Estimated by a model fitted to DFT

| Crystal | Symmetry | Case | Theory | Result |
|---|---|---|---|---|
| BN | - | substitutional Cl on the N sublattice diffusing with a N vacancy in charge state +3, hexagonal | surrogate r2SCAN | energy barrier for diffusion (excluding formation) 5.13 eV |
| SiC | P63mc | S atom at an interstitial site [-2], 4H | ML-r2SCAN | migration energy 1.55 eV |